A fitted model's guesses for known or invented materials:

F-43m ScNiBi(110) on F-43m InAs(110) was studied in ML-r2SCAN+rVV10 with HSE06 band edges, where its valence band offset ΔEv (positive if lower in InAs) equals 1.06 eV.